Estimated by a model fitted to DFT

1. TaN(10-11) (P-6m2) on a rhombohedral Ca$_{2}$AsI(0001) substrate: estimated r²SCAN+rVV10 (remark: this method failed a lab check: work of separation) ideal work of separation (W$_{sep}$) 0.55 J/m^2